formula & symmetry & method & K$_{0}$ [GPa] \\
\hline
orthorhombic Y$_{3}$ZrTiSn$_{3}$ & Pmmm, orthorhombic & ML-r²SCAN & 76 \\
orthorhombic Hf$_{4}$AlGe & Immm, orthorhombic & ML-r²SCAN & 127 \\
orthorhombic MgHfCoAl & Imma, orthorhombic & ML-r²SCAN & 109 \\
rhombohedral InNbF$_{6}$ & R$\bar{3}$m, rhombohedral & ML-r²SCAN & 16.3 \\
tetragonal W$_{12}$O$_{11}$ & I4/mmm, tetragonal & ML-r²SCAN & 269 \\
NaPaZn2Au4O11 & P-1 & ML-GGA-PBEsol & 86 \\
NaAc5S8 & I-4 & ML-r2SCAN+rVV10 & 66 \\
monoclinic Sr$_{2}$LaRhO$_{6}$ & P2$_{1}$/c, monoclinic & ML-r²SCAN & 128 \\
trigonal Ti$_{4}$GeN$_{3}$ & P$\bar{3}$m1, trigonal & ML-r²SCAN & 226 \\
Ge11H8O4 & P4/ncc & ML-r2SCAN+rVV10 & 26.2 \\
trigonal SrPa$_{2}$O$_{6}$ & P$\bar{3}$1m, trigonal & ML-r²SCAN & 93 \\
BaLi4Ga2NiPd2 & P4/mmm & ML-r2SCAN+rVV10 & 45.3 \\
Mn2YbBaCO8 & P63/mcm, #193 & ML-r2SCAN+U & 117 \\
TaMnB2 & I-4 & ML-r²SCAN & 252 \\
orthorhombic Ti$_{4}$Ga$_{25}$Te$_{3}$S$_{8}$ & I2$_{1}$2$_{1}$2$_{1}$, orthorhombic & ML-r²SCAN & 58 \\
trigonal YAl$_{2}$In$_{3}$Pt$_{3}$Rh$_{4}$ & P$\bar{3}$m1, trigonal & ML-r²SCAN & 162 \\
CaTiPt2Nb & I-4m2 & ML-r²SCAN & 134 \\
triclinic Mo$_{3}$TeO$_{12}$ & P1, triclinic & ML-r²SCAN & 56 \\
cubic Mn$_{3}$SiIr$_{3}$PtC$_{8}$ & Fm$\bar{3}$m, cubic & ML-r²SCAN & 277 \\
monoclinic Al$_{2}$ZnGeB$_{4}$P$_{8}$ & P2$_{1}$/c, monoclinic & ML-r²SCAN & 114 \\
cubic Ti$_{6}$Nb$_{4}$C$_{3}$N$_{2}$ & Pm$\bar{3}$m, cubic & ML-r²SCAN & 222 \\
monoclinic Ta$_{3}$In$_{6}$Sn$_{3}$Se$_{4}$S$_{20}$ & Pm, monoclinic & ML-r²SCAN & 27.2 \\
HgCd2Te3 & Cc & ML-r²SCAN & 40.5 \\
Ra4ThMo2O12 & R-3m & ML-r²SCAN & 103 \\